Surrogate-model predictions

[ML-estimated HSE06] monoclinic ZrO2 (P21/c), In_Zr substitutional defect paired with the Nb-on-Zr substitution at nearest-neighbour distance (remark: shallow levels aren't counted): energy of the 0/-1 transition above the valence band top = 4.02 eV
[ML-predicted HSE06] corundum (Al2O3), nearest-neighbor pair of a F atom at an interstitial site and Cl substituting for O (remark: shallow levels aren't counted): transition level above valence band (+2/+1) = 0.59 eV
[estimated HSE06] rutile SnO2, Ca on Sn's site next to Sc on Sn's site (remark: shallow levels aren't counted): E(0/-1) − E_VBM = 1.22 eV
[estimated r2SCAN] α-quartz SiO2, Ga interstitial with charge +1: long-range migration barrier = 0.28 eV
[ML-predicted HSE06] rhombohedral LaAlO3, Cd_Al substitutional defect with the In-on-La substitution as its nearest neighbour: pair binding energy for a Fermi level at mid-gap = 0.25 eV
[ML-predicted r2SCAN] HfO2 (Pca21), migration of interstitial arsenic, polar orthorhombic, charge +1: kinetic barrier to long-range diffusion = 1.29 eV
[estimated HSE06] wurtzite AlN, In_Al-Mo_Al pair (remark: shallow levels aren't counted): transition level for +2/+1 relative to the VBM = 1.93 eV
[ML-predicted HSE06] beta-Si3N4, complex of a C atom occupying a N site and C replacing a Si atom (remark: shallow levels aren't counted): transition level above valence band (+1/0) = 1.88 eV
[estimated HSE06] HfZrO4 (Pc), aluminum at a zirconium site paired with phosphorus substituting for zirconium, an ordered alloy: binding energy associated with Al_Zr(-1) + P_Zr(+1) → Al_Zr–P_Zr(0) = 0.7 eV
[surrogate HSE06] 4H-SiC (P63mc), Fe on the C sublattice as a nearest neighbour of N occupying one C site: binding energy (positive if they attract) (Fe_C(+2) + N_C(+1) → Fe_C–N_C(+3)) = -0.63 eV
[surrogate HSE06] hafnon, HfSiO4, Cd substituting for Si paired with a Ge atom occupying a Si site: binding energy (positive if they attract) (Cd_Si(-2) + Ge_Si(0) → Cd_Si–Ge_Si(-2)) = -0.01 eV
[ML-r2SCAN] bixbyite In2O3, Si in interstitial configuration carrying total charge +2: hopping barrier for long-range diffusion = 1.6 eV